{"compound": "HfAl3Si", "space_group": "I-4m2", "method": "ML-DFT-r2SCAN", "estimated band gap [eV]": 0.00}
{"compound": "Ba₄SeBr₆", "space_group": "P1, no. 1", "system": "absolute temperature 300 K", "method": "ML-r²SCAN+rVV10", "isotopically pure lattice thermal conductivity [W/(m K)]": 0.60}
{"compound": "a-Al₀.₈₁Zr₀.₁₉OxNy (N/(N+O) = 0.22)", "method": "ML-r²SCAN with HSE06's shift", "remark": "a learned potential made the glass; this method failed a lab check", "estimated Tauc gap [eV]": 4.32}
{"compound": "Zr₁₂V₄CuC₄", "space_group": "Pm, no. 6", "method": "ML-DFT-r2SCAN", "phonon-limited resistivity at 300 K [μΩ cm]": 172}
{"compound": "Ca3TeO6", "space_group": "P21/c", "system": "C on O's site", "method": "ML-r²SCAN with HSE06 band edges", "remark": "further charges may be stable", "transition level above valence band (0/-1) [eV]": 3.78}
{"compound": "Li16In4SnTe12", "space_group": "I23", "method": "ML-DFT-HSE06", "estimated band gap [eV]": 1.67}
{"compound": "a-As₄₉Ga₂₇Te₂₄", "method": "ML-r²SCAN+D3", "remark": "a learned potential made the glass", "estimated gap without tail states [eV]": 1.36}
{"compound": "In₀.₁₂₅Ga₀.₈₇₅As₀.₄₃₇₅Sb₀.₅₆₂₅/AlSb heterojunction, strained to In₀.₂₅Al₀.₇₅Sb (001)", "method": "ML-HSE06 + SOC", "remark": "this method failed a lab check", "electron barrier from the first layer into the second [eV]": 1.05}
{"compound": "ZnAl₄As₄Te", "space_group": "Cmc2₁, no. 36", "method": "ML-r²SCAN+rVV10", "remark": "without LO-TO splitting", "highest zone-center phonon frequency [cm-1]": 387}
{"compound": "Cu₆Ga₂Al", "space_group": "Pmmm, no. 47", "method": "ML-DFT-r2SCAN", "plasma frequency [eV]": 7.73}
{"compound": "Zr₄Sb₂AsHO₁₄", "space_group": "C2/c, no. 15", "method": "ML-DFT-r2SCAN", "formation energy [eV/atom]": -2.60}
{"compound": "I4/mcm CoSn2(110) on Fd-3m ZnRh2O4(110)", "method": "ML-r²SCAN+rVV10 with HSE06 band edges", "remark": "this method failed a lab check", "electron barrier [eV]": 1.53}